Predictions of a model fitted to DFT for real and hypothetical materials (not first-principles results).

1. olivine-type Mg2SiSe4, (100) surface plane, from the bulk band edges: ML-DFT-HSE06 valence band maximum below the vacuum level 7.00 eV
2. ordered Rb0.5Na0.5F (C2/c): ML-DFT-r2SCAN estimated band gap E_g 6.66 eV
3. Ti3S4 (C2/m), (001) surface: ML-DFT-r2SCAN surface energy per unit area 0.75 J m⁻²
4. ZnIn6N4 (I4/mmm): ML-DFT-r2SCAN intraband plasma energy at the r2SCAN level 3.71 eV